# Estimates from a network trained on simulations for materials that may not exist

Crystal; Space group; Case; Method; Remark; Result
AuIn2(111) contact to single-layer arsenene; -; -; ML-r2SCAN+rVV10 with HSE06 band edges; this method failed a lab check; electron barrier 0.66 eV
Al0.8125Ga0.1875As/In0.25Al0.3125Ga0.4375As interface on a (001) GaSb substrate; -; -; ML-HSE06 + spin-orbit coupling; this method failed a lab check; electron barrier from the first layer into the second -0.31 eV
PrHfSb2; R-3m; -; ML-r2SCAN, from the Fermi surface; -; mean plasma frequency 4.28 eV
In2CS; I-42d; -; ML-evGW0; -; predicted band gap 1.39 eV
RaNiScO3; Cmcm; -; ML-r2SCAN meta-GGA; -; plasma frequency 1.24 eV
GdSi/GaN(000-1) metal-semiconductor junction; -; -; ML-r2SCAN with HSE06 band edges; "this method failed a lab check; 4f levels left out"; electron barrier 0.73 eV
Mn; Im-3m; (110) surface plane; ML-RPBE; -; adsorption energy of OH by RPBE -0.99 eV
amorphous C52H21Si20Ta7 (2.918 g/cc); -; -; ML-r2SCAN+rVV10; a learned potential made the glass; formation energy 0.27 eV/atom